Machine-learning estimates, not calculations

| Crystal | Method | Remark | Work of separation [J/m^2] |
|---|---|---|---|
| film of hexagonal molybdenum phosphide (0001) on trigonal Ba5Nb4O15(0001) | ML-estimated r2SCAN+rVV10 | this method failed a lab check: work of separation | 1.5 |
| Cmcm Pd3S(110) on P63/mmc AuSn(0001) | ML-estimated r2SCAN+rVV10 | - | 2.4 |
| film of cubic aluminum(100) on rhombohedral strontium cyanamide (01-12) | ML-estimated r2SCAN+rVV10 | this method failed a lab check: work of separation | 0.5 |
| I4mm BaSrTi2O6(100) [perovskite (110)] on F-43m VFeSb(110) | ML-estimated r2SCAN+rVV10 | - | 1.9 |
| film of tetragonal BaZrN2(001) on cubic aluminum antimonide (110) | ML-estimated r2SCAN+rVV10 | - | 0.6 |
| film of cubic ZrRu(100) on cubic gold(111) | ML-estimated r2SCAN+rVV10 | - | 3.7 |
| film of orthorhombic cesium lead bromide (010) on rhombohedral potassium lutetium sulfide (10-14) | ML-estimated r2SCAN+rVV10 | - | 0.6 |
| Ti(0001) on Hf-ended HfB2(0001) (aluminium diboride structure) | ML-estimated r2SCAN+rVV10 | this method has passed no lab check, and failed one on pairs that react | 4.5 |
| film of rhombohedral antimony(01-15) on orthorhombic Li2PdO2(001) | ML-estimated r2SCAN+rVV10 | this method failed a lab check: work of separation | 0.3 |
| film of hexagonal hafnium diboride (11-20) on cubic terbium arsenide (100) | ML-estimated r2SCAN+rVV10 | - | 2 |
| film of hexagonal yttrium disilicide (11-20) on orthorhombic Pt3Ge2(100) | ML-estimated r2SCAN+rVV10 | - | 3.1 |
| thallium(0001) on top of hafnium silicate (100) | ML-estimated r2SCAN+rVV10 | this method failed a lab check: a work of adhesion's change between two substrates | 0.5 |